amorphous Sb5Se58In37 / ML-r²SCAN+rVV10 (remark: a learned potential made the glass) / mass density 5.62 g/cc
amorphous Ta74N26 oxide / ML-r²SCAN+rVV10 (remark: a learned potential made the glass) / mass density 6.72 g/cc
amorphous Ge26Te56Se18 / ML-r²SCAN+rVV10 (remark: a learned potential made the glass) / mass density 5.16 g/cc
amorphous 53.6ZnO·37.2SiO2·9.3Ta2O5 / ML-r²SCAN+rVV10 (remark: a learned potential made the glass) / mass density 4.95 g/cc
amorphous 55SnO2·26GeO2·12SiO2·7ZnO / ML-r²SCAN+rVV10 (remark: a learned potential made the glass) / mass density 5.40 g/cc
amorphous Si8Se5S87 / ML-r²SCAN+rVV10 (remark: a learned potential made the glass) / mass density 2.09 g/cc
amorphous 48.8SiO2·22La2O3·29.3PbO / ML-r²SCAN+rVV10 (remark: a learned potential made the glass) / mass density 5.60 g/cc
amorphous Si59S35Te6 / ML-r²SCAN+rVV10 (remark: a learned potential made the glass) / mass density 2.49 g/cc
amorphous 58.3SiO2·37.5ZnO·4.2Al2O3 / ML-r²SCAN+rVV10 (remark: a learned potential made the glass) / mass density 3.18 g/cc
amorphous (B2O3)0.695(ZnO)0.203(ZrO2)0.102 / ML-r²SCAN+rVV10 (remark: a learned potential made the glass) / mass density 2.52 g/cc
amorphous Zr0.79La0.21O0.758N0.758 / ML-r²SCAN+rVV10 (remark: a learned potential made the glass) / mass density 5.69 g/cc
amorphous Ge37Si5As28Se30 / ML-r²SCAN+rVV10 (remark: a learned potential made the glass) / mass density 4.70 g/cc